# Learned estimates of DFT results for possibly hypothetical materials (not calculations)

crystal	symmetry	functional	result
Ta3WRu2	P4/mmm	ML-r2SCAN	C11 409 GPa
Na4AgBr5	Aem2	ML-r2SCAN+rVV10	energy spacing of the two uppermost valence bands 0.10 eV